Crystal	Space group	System	Method	Remark	Result
GaSb	P63mc	(10-10) facet	ML-r2SCAN meta-GGA	-	ionization potential (IP) 4.6 eV
BaSr2CaCu	P4/mmm	(100) facet	ML-r2SCAN meta-GGA	-	E_vac − E_F 2.5 eV
amorphous silicon calcium yttrium oxide (Si0.78Ca0.11Y0.11O1.835)	-	-	ML-r2SCAN meta-GGA	a learned potential made the glass	total dielectric constant (electronic + ionic) 6.0
K2Zr(IO3)6	R-3	-	ML-HSE06 hybrid DFT	-	predicted band-gap energy 4.8 eV
Fm-3m RbF(100) on Fd-3m MgIn2S4(100)	-	-	ML-r²SCAN+rVV10 with HSE06 band edges	-	valence band lineup (film measured from the substrate) -1.5 eV
C2H6NaO3PSe	P21/c	-	ML-r²SCAN+rVV10	-	incompressibility 15 GPa
AgNbO3/YSc0.25In0.75O3 on PbTiO3(001)	-	-	an ML model of a dielectric-dependent hybrid with spin–orbit coupling	this method failed a lab check	valence band lineup (first layer measured from the second layer) 0.8 eV
TiSb2/α-Ga2O3(11-20) Schottky junction	-	-	ML-r2SCAN meta-GGA	-	interface energy -2.4 J/m²
AlBr2F	C2/c	-	ML-r²SCAN+U	-	heat of formation -2.1 eV atom⁻¹
P-3m1 HfTe2(0001) on F-43m CdSe(110)	-	-	ML-r²SCAN+rVV10 with HSE06 band edges	this method failed a lab check	electron barrier height 0.3 eV
P63/mmc Re(10-11) on Pnma Pt2Ge3(100)	-	-	ML-r²SCAN+rVV10	this method failed a lab check	ideal work of separation 4.0 J/m²
La2Al2CoBNO7	P21	-	ML-r2SCAN meta-GGA	without LO-TO splitting	maximum zone-center phonon frequency (no LO-TO splitting) 1102 cm-1